Properties predicted by machine learning (not calculations):

Calculations on a solid solution of boron in cobalt at a temperature of 600 K with ML-r²SCAN yield an intergranular segregation free energy of -1.46 eV.
With ML-r²SCAN, we obtain for Al₂SrCa₂N₄ (Pna2₁) a predicted VBM–CBM gap of 2.77 eV.
With ML-r²SCAN, we obtain for Ag2Au7 (P-31m) a predicted VBM–CBM gap of 0.00 eV.
Calculations on Ga₄Fe₅Cd₃S₁₆ (P1) with ML-r²SCAN yield an E_form of -0.68 eV/atom.
With an ML model of a dielectric-dependent hybrid+SOC, we obtain for a SrZrO₃/SrSnO₃ heterostructure grown on PbZr₀.₇₅Sn₀.₂₅O₃(001) (remark: this method failed a lab check) a hole barrier from SrZrO₃ into SrSnO₃ of 0.08 eV.
Calculations on Al₃Re₂Si (P4mm) with ML-r2SCAN, quasi-harmonic to first order yield an α_V/3 at 300 K (r2SCAN) of 7.0 ×10⁻⁶ K⁻¹.
Calculations on Nb₂RuZnO₈ (R-3c) with ML-r2SCAN+rVV10 yield a B_0 of 210 GPa.
Calculations on CeSrCs₂O₄ (P2/m) with ML-HSE06 yield a predicted VBM–CBM gap of 3.64 eV.
With ML-r²SCAN, we obtain for Bi₂MgCa₂ (Cmc2₁) a B_0 of 32.5 GPa.
With ML-r2SCAN on a learned potential's paths, we obtain for scandium vacancy (V_Sc) diffusion in ScSb (scandium monoantimonide) (Fd-3m) (path: the easiest) a diffusion energy barrier of 1.61 eV.
With ML-r²SCAN, we obtain for glassy Fe-Zr-B (12 at.% Zr and 10 at.% B, balance Fe) (remark: a learned potential made the glass; the modulus is about 15% above a fully relaxed glass's) a modulus of elasticity in tension of 135 GPa.
Calculations on a Zr (0001)/GaSb (100) Schottky contact with ML-r2SCAN+rVV10 with HSE06 band edges (remark: this method failed a lab check) yield an n-type barrier height of 0.57 eV.
Calculations on the interface between Ba and GaAs (100) with ML-r2SCAN with HSE06 band edges (remark: this method failed a lab check) yield an n-type barrier height of 0.48 eV.
With ML-r2SCAN with HSE06 band edges, we obtain for the interface between Rh₂Sb and AlAs (001) (remark: this method failed a lab check) an n-type barrier height of 0.95 eV.
Calculations on chlorine incorporated on the sulfur sublattice in Au₄La₃S₇ (Pnnm) with ML-HSE06 (remark: further charges may be stable) yield a (0/1+) CTL above the VBM of 1.31 eV.
With ML-r2SCAN+rVV10 with HSE06 band edges, we obtain for a TiIr₃ (110)/SiO₂ (001) [I-42d] Schottky contact (remark: this method failed a lab check) an n-type barrier height of 3.45 eV.
Calculations on ML ZrSe₃ contacted by TiSe₂ with ML-r2SCAN+rVV10 yield a work of adhesion W_adh for rigid separation of 0.28 J m⁻².
With ML-r²SCAN, we obtain for Dy₄Cu₄Te₃Pb₄Se₉ (P2₁/c) (remark: 4f levels left out) a predicted VBM–CBM gap of 1.05 eV.
With ML-HSE06+SOC, we obtain for an InAsP (P fraction 0.375)/AlGaSb (Al fraction 0.25) heterostructure grown on GaSb(001) (remark: this method failed a lab check) an electron barrier from InAs₀.₆₂₅P₀.₃₇₅ into Al₀.₂₅Ga₀.₇₅Sb of 0.93 eV.
Calculations on a (011) slab of AlVO₄ (aluminum orthovanadate) (Cmcm) with an ML model of the study of adsorption in HSE06+D4 (starting from r2SCAN's structures) yield an adsorption energy ΔE_O calculated with HSE06+D4 of 3.48 eV.
With ML-r2SCAN+rVV10, we obtain for RaAg2SiSe4 (I222) a m_e* of 0.236 mₑ.
With ML-r2SCAN with HSE06 band edges, we obtain for the interface between YSb and O-terminated diamond (100) (remark: this method failed a lab check) an n-type barrier height of 3.53 eV.
With ML-r2SCAN+rVV10, we obtain for MgHg₃Se₄ (P-43m) a directionally averaged lattice thermal conductivity κ_l at 300 K for a monoisotopic composition (Peierls–Boltzmann equation, r2SCAN) of 0.45 W m⁻¹ K⁻¹.
With ML-r²SCAN, we obtain for amorphous Ta66Si34 oxide (remark: a learned potential made the glass) a static dielectric constant of 11.5.